Formula; Symmetry; Case; Method; Remark; Result
amorphous Si39Sr39Ta22 oxynitride with 37% N; -; -; ML-DFT (r2SCAN); a learned potential made the glass; predicted gap with tail states 2.9 eV
TiNbSi2As2; P4mm, #99; (111)-oriented surface; ML-DFT (r2SCAN); -; work function 4.5 eV
BeZnSn2As4; I-42m, #121; Sn_Zn center, at the chemical potential limit most favorable to the defect; ML-r²SCAN+rVV10 with HSE06 band edges; further charges may be stable; formation energy with Fermi level in mid gap 0.7 eV
interface of LaY0.5In0.5O3 with Ca0.5Ba0.5SnO3, coherently strained to (001)-oriented KTaO3; -; -; an ML model of a dielectric-dependent hybrid+SOC; this method failed a lab check; electron barrier from the first layer into the second -3.0 eV
Ba4Ga12AgP4Au3; Pmmm, #47; (110)-oriented surface; ML-BEEF-vdW, on RPBE's structures; -; adsorption energy of O by BEEF-vdW -1.0 eV
amorphous SiO2/HfO2 with an oxide layer of 50% Nd and 50% Sc, at 3.6×10¹⁴ cations/cm²; -; -; ML-DFT (r2SCAN); "a learned potential made the glass; this method failed a lab check; the HfO2 is largely crystalline"; threshold shift -0.38 V
BTe; P63/mmc; neutral Te vacancy, Te-rich; ML-r²SCAN+rVV10; -; formation energy 3.5 eV
3C-SiC (001)/Sn interface; -; -; ML-r²SCAN with HSE06 band edges; this method failed a lab check; electron barrier 0.4 eV